Rough figures, taken from calculations and perturbed at random.

The approximate r2SCAN meta-GGA functional places the E<sub>seg</sub> (from bulk Si) for Ga in place of Ge or Si at the interface of Si on Si0.75Ge0.25(001) (0.83×10¹⁴ per cm²) (remark: the alloy is an ordered stand-in) at about -0.08 eV.
The entry for vacancy-mediated indium diffusion on the gold sublattice in Au records the approximate r2SCAN meta-GGA E<sub>b</sub> (solute–vacancy, positive = attractive) as about 0.1 eV.
For reference, the approximate HSE06 hybrid DFT binding energy of the complex (energy cost of separating the pair) for neutral pair from neutral constituents for the (C<sub>N</sub>–H<sub>i</sub>) defect complex in c-BN is 4.98 eV.
Evaluating the shift of the VBO and CBO (In<sub>0.5</sub>Al<sub>0.5</sub>P − In<sub>0.5</sub>Ga<sub>0.5</sub>P) for In<sub>0.5</sub>Al<sub>0.5</sub>P on (001) In<sub>0.5</sub>Ga<sub>0.5</sub>P with O substitution for P at the interface (at a coverage of 1.55 × 10¹⁴ atoms cm⁻²) with approximate HSE06 hybrid DFT gives 0.03 eV.
The approximate r2SCAN meta-GGA functional places the binding energy of the complex (energy cost of separating the pair) for Zn<sub>Al</sub><sup>-</sup> + V<sub>Al</sub><sup>-</sup> → (Zn<sub>Al</sub>-V<sub>Al</sub>)<sup>2-</sup> for the (Zn<sub>Al</sub>–V<sub>Al</sub>) defect complex in AlN (remark: Zn_Al–v_Al can rearrange into a lower defect; v_Al can rearrange into a lower defect) at about 0.04 eV.
The predicted binding energy of the complex (energy cost of separating the pair) for Fermi energy at the valence band edge for the (Ge<sub>Si</sub>–F<sub>i</sub>) defect complex in Si, using approximate HSE06 hybrid DFT, is about -0.2 eV.
Density functional theory with approximate PBE0 puts the (4+/5+) thermodynamic transition level above the valence band edge for the (F<sub>O</sub>–N<sub>O</sub>) defect complex in ferroelectric orthorhombic HfO<sub>2</sub> (remark: F_O–N_O(+5) may not be converged) at about 1.04 eV.
In the case of Ar (111) [Fm-3m] deposited on V<sub>2</sub>O<sub>5</sub> (001) [P2<sub>1</sub>/m], the work of separation (WoS) from approximate r2SCAN+rVV10 is 0.0 J/m2.
The approximate HSE06 hybrid DFT binding energy of the complex (energy cost of separating the pair) for neutral pair from neutral constituents for Ba on Hf's site next to Mg on Hf's site in monoclinic HfO2 (P21/c) (remark: the host may rearrange around Ba_Hf–Mg_Hf(0); the host may rearrange around Ba_Hf(0)) is 1.76 eV.
The unrelaxed work of separation that approximate r2SCAN meta-GGA assigns to the amorphous HfO<sub>2</sub>–MoSi<sub>3</sub> interface (remark: a learned potential made the glass) is 1.8 J/m2.
The approximate HSE06 hybrid DFT data give the E<sub>mig</sub> for 3D diffusion for Cu migration by the interstitial mechanism in MgO (Fm-3m, rock-salt, charge +1) as about 0.42 eV.
Evaluating the electron Schottky barrier shift Δφ<sub>Bn</sub> for sample 1 of Si<sub>0.5</sub>Ge<sub>0.5</sub> contacted by amorphous Ni<sub>0.50</sub>(Si,Ge)0.50 with the Si atom at site 2 of plane 2 (adjacent to 2 Ge and 2 Si) replaced by Ga with approximate r2SCAN (Ansatz, on VASP's structure, k points: 4) gives about 0.18 eV.
